{"formula": "two-layer ZrTiTe4", "xc": "ML-r²SCAN+rVV10", "remark": "this method failed a lab check", "work of separation W_sep [J m⁻²]": 0.343}
{"formula": "two-layer CdBi2S4", "xc": "ML-r²SCAN+rVV10", "remark": "this method failed a lab check", "work of separation W_sep [J m⁻²]": 0.409}
{"formula": "two-layer NiSeO3", "xc": "ML-r²SCAN+rVV10", "remark": "this method failed a lab check", "work of separation W_sep [J m⁻²]": 0.344}
{"formula": "two-layer ThSe3", "xc": "ML-r²SCAN+rVV10", "remark": "this method failed a lab check", "work of separation W_sep [J m⁻²]": 0.277}
{"formula": "two-layer SnI4", "xc": "ML-r²SCAN+rVV10", "remark": "this method failed a lab check", "work of separation W_sep [J m⁻²]": 0.185}
{"formula": "two-layer BaPSe3", "xc": "ML-r²SCAN+rVV10", "remark": "this method failed a lab check", "work of separation W_sep [J m⁻²]": 0.252}
{"formula": "two-layer VTe5", "xc": "ML-r²SCAN+rVV10", "remark": "this method failed a lab check", "work of separation W_sep [J m⁻²]": 0.314}
{"formula": "two-layer CrAsS4", "xc": "ML-r²SCAN+rVV10", "remark": "this method failed a lab check", "work of separation W_sep [J m⁻²]": 0.263}
{"formula": "two-layer Lu2CCl2", "xc": "ML-r²SCAN+rVV10", "remark": "this method failed a lab check", "work of separation W_sep [J m⁻²]": 0.236}
{"formula": "two-layer BiSe2O5(OH)", "xc": "ML-r²SCAN+rVV10", "remark": "this method failed a lab check", "work of separation W_sep [J m⁻²]": 0.300}
{"formula": "two-layer PbCl2Te4", "xc": "ML-r²SCAN+rVV10", "remark": "this method failed a lab check", "work of separation W_sep [J m⁻²]": 0.313}
{"formula": "two-layer WMn2Se4", "xc": "ML-r²SCAN+rVV10", "remark": "this method failed a lab check", "work of separation W_sep [J m⁻²]": 0.343}
{"formula": "bilayer NbOCl2", "xc": "ML-r²SCAN+rVV10", "remark": "this method failed a lab check", "work of separation W_sep [J m⁻²]": 0.218}
{"formula": "two-layer MoCu2S4", "xc": "ML-r²SCAN+rVV10", "remark": "this method failed a lab check", "work of separation W_sep [J m⁻²]": 0.282}
{"formula": "two-layer TaPd2Te3", "xc": "ML-r²SCAN+rVV10", "remark": "this method failed a lab check", "work of separation W_sep [J m⁻²]": 0.367}
{"formula": "two-layer MoO3", "xc": "ML-r²SCAN+rVV10", "remark": "this method failed a lab check", "work of separation W_sep [J m⁻²]": 0.381}
{"formula": "two-layer Nb2O5", "xc": "ML-r²SCAN+rVV10", "remark": "this method failed a lab check", "work of separation W_sep [J m⁻²]": 0.435}
{"formula": "bilayer ScHCl", "xc": "ML-r²SCAN+rVV10", "remark": "this method failed a lab check", "work of separation W_sep [J m⁻²]": 0.232}
{"formula": "two-layer Nb2AgTe4", "xc": "ML-r²SCAN+rVV10", "remark": "this method failed a lab check", "work of separation W_sep [J m⁻²]": 0.449}
{"formula": "two-layer HgAs2S4", "xc": "ML-r²SCAN+rVV10", "remark": "this method failed a lab check", "work of separation W_sep [J m⁻²]": 0.376}
{"formula": "two-layer VSe2Cl2", "xc": "ML-r²SCAN+rVV10", "remark": "this method failed a lab check", "work of separation W_sep [J m⁻²]": 0.232}
{"formula": "bilayer RhBr3", "xc": "ML-r²SCAN+rVV10", "remark": "this method failed a lab check", "work of separation W_sep [J m⁻²]": 0.227}
{"formula": "two-layer Nb2NiS6", "xc": "ML-r²SCAN+rVV10", "remark": "this method failed a lab check", "work of separation W_sep [J m⁻²]": 0.340}
{"formula": "bilayer FeTe", "xc": "ML-r²SCAN+rVV10", "remark": "this method failed a lab check", "work of separation W_sep [J m⁻²]": 0.324}
{"formula": "two-layer HfSTe", "xc": "ML-r²SCAN+rVV10", "remark": "this method failed a lab check", "work of separation W_sep [J m⁻²]": 0.289}
{"formula": "two-layer MoO2F2", "xc": "ML-r²SCAN+rVV10", "remark": "this method failed a lab check", "work of separation W_sep [J m⁻²]": 0.297}
{"formula": "bilayer Li2Sn(OH)6", "xc": "ML-r²SCAN+rVV10", "remark": "this method failed a lab check", "work of separation W_sep [J m⁻²]": 0.463}
{"formula": "two-layer Bi2PO5(OH)", "xc": "ML-r²SCAN+rVV10", "remark": "this method failed a lab check", "work of separation W_sep [J m⁻²]": 0.436}
{"formula": "two-layer Na2Pt(SH)6", "xc": "ML-r²SCAN+rVV10", "remark": "this method failed a lab check", "work of separation W_sep [J m⁻²]": 0.311}
{"formula": "two-layer Sn2CS2", "xc": "ML-r²SCAN+rVV10", "remark": "this method failed a lab check", "work of separation W_sep [J m⁻²]": 0.303}
{"formula": "two-layer AuI", "xc": "ML-r²SCAN+rVV10", "remark": "this method failed a lab check", "work of separation W_sep [J m⁻²]": 0.262}
{"formula": "two-layer TaSe2Br2", "xc": "ML-r²SCAN+rVV10", "remark": "this method failed a lab check", "work of separation W_sep [J m⁻²]": 0.231}